# A fitted model's guesses for real and hypothetical materials

With ML-r2SCAN+rVV10 shifted to the HSE06 gap, we obtain for PdCr2O8 (C2/m) an optical birefringence (λ → ∞) of 0.30. With ML-r2SCAN+rVV10 shifted to the HSE06 gap, we obtain for SrNbSbS6 (P312) an optical birefringence (λ → ∞) of 0.40. Calculations on Na12H30N8O6Pt (P-1) with ML-r2SCAN+rVV10 shifted to the HSE06 gap yield an optical birefringence (λ → ∞) of 0.028. Calculations on Ba3O2Br2 (C2/m) with ML-r2SCAN+rVV10 shifted to the HSE06 gap yield an optical birefringence (λ → ∞) of 0.035. Calculations on C9H19B10N (P-1) with ML-r2SCAN+rVV10 shifted to the HSE06 gap yield an optical birefringence (λ → ∞) of 0.192. With ML-r2SCAN+rVV10 shifted to the HSE06 gap, we obtain for SrThP2 (R-3m) an optical birefringence (λ → ∞) of 0.238. With ML-r2SCAN shifted to the HSE06 gap, we obtain for NaTlZnF6 (P-31c) an optical birefringence (λ → ∞) of 0.057. Calculations on NaK2PaS4 (Cm) with ML-r2SCAN+rVV10 shifted to the HSE06 gap yield an optical birefringence (λ → ∞) of 0.159.